Note: every value here is a machine-learned estimate of the named method's result; none was calculated or measured. Some random noise has been added.

Next is the Y(0001)/HfC(001) (rock salt type) stack with C at 1.11 monolayer coverage between the layers (remark: this method has passed no lab check, and failed one on pairs that react), where ML-r2SCAN+rVV10 puts the relaxed separation work (lower of the values for leaving the impurity on the film or on the substrate) at 2.2 J/m2.
The ML-r2SCAN+rVV10 result for the relaxed work of separation (impurity left on the energetically preferred surface) of Cr(110) on Pd₂Si(112̄1) (Fe2P type) with 8.5 atoms of B per square nanometre trapped beneath the film (remark: this method has passed no lab check, and failed one on pairs that react) is 2.95 J/m2.
The ML-r²SCAN prediction for the film-substrate work of separation (including relaxation, with the impurity remaining on the surface where it is more stable) of AlF₃(101̄0) (rhombohedral trifluoride type) covered first with C at an areal density of 5.0 nm^-2 and then with Cu₃Au(111) (remark: not checked against measurements) is 0.12 J/m2.
Estimated separation energy per unit area (after relaxation, impurity kept on the side that minimizes the energy) for Ca(001) deposited over 4.8e14 S atoms per square centimetre on B-ended ZrB₂(0001) (aluminium diboride type) (remark: this method has passed no lab check, and failed one on pairs that react) (ML-r2SCAN+rVV10): 3.3 J/m2.
For the Ag(111)/Mo-ended Mo₂B(001) (CuAl2 type) stack with 0.38 ML of H between the layers (remark: this method has passed no lab check, and failed one on pairs that react), the ML-r2SCAN+rVV10 work of separation is 2.4 J/m2.
The ML-r²SCAN value of the work of separation (relaxed separated slabs minus the joined interface, per unit area, with the impurity on its preferred side) for an overlayer of Cu(111) on ZnTiO₃(0001) (ilmenite type) with N at a coverage of 1/2 ML at the buried interface (remark: not checked against measurements) is 0.17 J/m2.
In the case of Li(110) on HfC(110) (rock salt type) with 12.1 atoms of O per square nanometre between them (remark: this method has passed no lab check, and failed one on pairs that react), the film-substrate work of separation (including relaxation, with the impurity remaining on the surface where it is more stable) from ML-r2SCAN+rVV10 is 1.8 J/m2.
